Estimates, from a fitted model

# ML-estimated static dielectric constant; ML-estimated forbidden gap [eV]; ML-estimated highest phonon frequency [meV]; ML-estimated thermal conductivity [W/(m K)]; ML-estimated dielectric constant ε_∞
VCoAgO4 | 10.3 1.9 106 1.62 5.0
Yb2Ti4O11 | 25.8 3.5 104 3.14 4.6
Sr2NiGe2O7 | 9.1 4.0 109 2.51 3.0
Rb3Sb2Se2Br2Cl3 | 14.2 2.1 33.3 0.413 4.2
PtF2 | 5.9 2.6 57.7 9.1 3.8
ErTiPO6 | 14.9 3.6 139 3.21 3.7
Cs3N | 10.9 1.0 34.8 0.77 5.7
Ba5Nb3PO15 | 22.8 3.8 123 1.32 4.0
CdSb2 | 24.9 0.58 22.7 2.11 17
Y2CuIrS6 | 13.7 1.2 47.2 2.62 9
SmTiSbO6 | 20.6 3.4 95.5 4.01 4.1
Sr3GaTa3O12 | 26.7 4.4 111 1.40 4.0
F-43m Ba12Be17O29 | 13.4 5.7 110 4.19 3.3
P4/nmm Na2AlH4BrO4 | 5.6 5.9 444 1.82 2.3
SrLiPO4 | 8.8 7.7 139 2.18 2.7
CsCrP2H2O8 | 5.8 3.3 268 1.97 2.6
P-1 Rb3MgP2HO8 | 7.0 7.3 201 1.19 2.5
Zn0.14Co2.86O4 | 11.1 1.7 82.6 10.4 6.8
Sr3Cu3(NbO4)4 | 24.8 2.2 106 2.35 4.9
LiGaPO4(OH) | 7.9 6.7 273 3.03 2.8
LiTaZnO4 | 14.8 4.3 99.8 2.59 3.9
Ta0.3Nb0.7AgO3 | 314 2.8 101 1.46 6.0
CrSbSe4 | 25.9 0.56 35.3 1.55 13
P-1 Mg2Si2O7 | 6.9 7.7 133 6.4 2.6
NaBC | 13.4 1.4 142 35.9 9
LuAl3B4O12 | 9.6 7.3 170 7.3 2.9
Zn0.84Ni0.16O | 9.6 3.5 73.4 9.3 3.8
Sr3MnNb2O9 | 40.5 2.4 100 1.96 4.5
DySnTaO6 | 19.6 4.2 101 3.99 4.2
Ca2LaSbO6 | 18.4 4.1 86.6 2.49 3.8
Ba2NdTaO6 | 38.9 4.4 98.8 1.98 4.4
Ba2InNbMo0.0194S0.0006O6.06 | 30.9 3.5 99.1 3.76 4.6